Estimates, from a fitted model

The ML-estimated average volume per atom of Ag3Yb(PO4)2, for what it's worth, is 15.0 Å³ per atom. The ML-estimated average volume per atom of Mg16Ti6Ir7, for what it's worth, is 18.3 Å³ per atom.